{"formula": "CaMgCuGe2 (calcium magnesium copper germanide)", "sg": "I-4m2, no. 119", "xc": "ML-DFT (r2SCAN)", "intraband plasma frequency [eV]": 4.48}
{"formula": "InCa2Zn intermetallic", "sg": "P31m, no. 157", "xc": "ML-DFT (r2SCAN)", "intraband plasma frequency [eV]": 3.35}
{"formula": "Eu3AuIn2 intermetallic", "sg": "P4/mmm, no. 123", "xc": "ML-DFT (r2SCAN)", "intraband plasma frequency [eV]": 3.38}
{"formula": "Mo3CrGa2C2 (molybdenum chromium gallium carbide)", "sg": "P3m1, no. 156", "xc": "ML-DFT (r2SCAN)", "intraband plasma frequency [eV]": 3.72}